Estimates for ideal, clean interfaces

Hf3Te2(001) grown on InGaAs2(001) [zincblende (100)] by ML-r²SCAN+rVV10 (remark: this method failed a lab check: work of separation) -> work of separation 0.4 J/m²